Crystal  Functional  Remark  Valence-band offset (In0.375Ga0.625P minus GaAs0.625P0.375) [eV]
interface of InGaP (In fraction 0.375) with GaAsP (P fraction 0.375), strained to AlAs0.125P0.875 (001)  ML-HSE06 + spin-orbit coupling  this method failed a lab check  -0.29